Read every value below as a machine-learned estimate of what the stated method would give, not as a calculation or measurement. Some random noise has been added.

When the complex formed by a Sr-on-Si substitution and an interstitial Ru atom in zincblende Si$_{0.5}$Ge$_{0.5}$ (alloy with ordered site occupancy) is treated with surrogate HSE, the association energy (energy cost of separating the pair) for neutral pair from neutral constituents is 2.3 eV.
The surrogate HSE value of the pairing energy (neutral defects, > 0 is attractive) for a cadmium-on-germanium substitution next to a niobium-on-silicon substitution in zinc-blende GeSi (alloy in an ordered configuration) is 0.9 eV.
In this work, the binding energy (positive if they attract) (between neutral defects) for Br on Ge's site next to interstitial Mn in zinc-blende SiGe (F-43m, an ordered alloy) at the surrogate HSE level is 1.6 eV.
For a system consisting of the Ta interstitial next to the Fe interstitial in zinc-blende Si0.5Ge0.5 (ordered mixed crystal), the surrogate HSE binding energy (energy cost of separating the pair) for neutral pair from neutral constituents is 1.6 eV.
Turning to O on Si's site next to interstitial H in zinc-blende SiGe (F-43m, an ordered alloy), the surrogate HSE E$_{bind}$ for neutral pair from neutral constituents (positive if bound) amounts to about 2.34 eV.
The surrogate HSE number for the pairing energy (positive = bound) for neutral defects of the zinc-nickel pair (ZnSi–NiSi) in zincblende Si0.5Ge0.5 (ordered alloy structure) is 0.60 eV.
The surrogate HSE number for the binding energy of the complex for neutral pair from neutral constituents (energy released on pairing) of a vacancy of Ge next to Pt on Ge's site in diamond-cubic Ge (Fd-3m) is 1.7 eV.
Estimated trapping energy (energy released when the neutral cluster binds one more neutral interstitial) for the complex formed when a single oxygen interstitial joins the Ga2V cluster in diamond-cubic germanium (surrogate HSE): 2.4 eV.
The predicted E_bind (positive = bound) for neutral pair from neutral constituents for a pair made of an iron interstitial and a silver interstitial in diamond-cubic Ge (#227), using surrogate HSE, is 1.0 eV.
For a single platinum interstitial attached to a vacancy whose nearest neighbours include one Zn in Si, the surrogate HSE interstitial detachment energy (cost of moving the added interstitial far from the cluster, all species neutral) is 4.40 eV.
